Estimated by a model fitted to DFT

[ML-predicted r²SCAN+rVV10] η′-Cu₆Sn₅(100) on tetragonal HfO₂(100) (remark: this method failed a lab check: work of separation): ideal work of separation = 0.9 J/m2
[ML-predicted r²SCAN+rVV10] tetragonal Nb₃B₂(100) on cubic RuAl(110): ideal work of separation = 4.8 J/m2